Estimated by a model fitted to DFT

{"compound": "monoclinic HfS3(001) on orthorhombic KAuO2(010)", "method": "estimated r2SCAN+rVV10", "work of separation [J/m²]": 0.22}
{"compound": "RuAl(110) on CoSi2(111) (fluorite structure)", "method": "estimated r2SCAN+rVV10", "remark": "this method has passed no lab check, and failed one on pairs that react", "work of separation [J/m²]": 3.89}